Source of all values: a machine-learned model estimating the named method's output, not calculations or measurements. Some random noise has been added.

Note on the Pd(001)/rutile-type RuO2(100) interface after the addition of 8.4e14 atoms/cm² of S (remark: this method has passed no lab check, and failed one on pairs that react): work of separation (relaxed, with the impurity staying on whichever surface gives the lower energy) with estimated r2SCAN+rVV10 is 0.8 J/m².
Estimated r2SCAN+rVV10 predicts the relaxed separation work for the Mo(110)/tetragonal zirconia-type ZrO2(001) boundary decorated with 6.6 atoms of F per square nanometre (remark: this method failed a lab check: a work of adhesion's change between two substrates) to be 2.16 J/m2.
As for an interstitial Nb atom with an interstitial Ti atom as its nearest neighbour in cubic BN, the binding energy (separated minus paired, all defects neutral) with estimated HSE06 comes out at about 4.02 eV.
For the Si2B2V complex in germanium, the cluster binding energy (isolated neutral vacancy and dopants minus the neutral cluster) expected from estimated HSE06 is 0.09 eV.
